Surrogate-model predictions

1. alpha-Al2O3 in R-3c, complex of substitutional N on the O sublattice and a Nb_Al substitution: ML-estimated HSE06 (remark: shallow levels aren't counted) transition level for 0/-1 relative to the VBM 6 eV
2. wurtzite BeO, Fe atom occupying a Be site beside a Cl atom occupying an O site: ML-estimated HSE06 (remark: shallow levels aren't counted) thermodynamic charge transition level (0/-1) from the valence band 7.13 eV
3. bixbyite In2O3 in Ia-3, Ta_In-Cr_i pair: surrogate HSE06 (remark: shallow levels aren't counted) transition level above valence band (+2/+1) 2.54 eV
4. BN in F-43m, Sr on B's site next to Ta on B's site: surrogate HSE06 (remark: shallow levels aren't counted) +2/+1 charge-state transition energy above the VBM 0.64 eV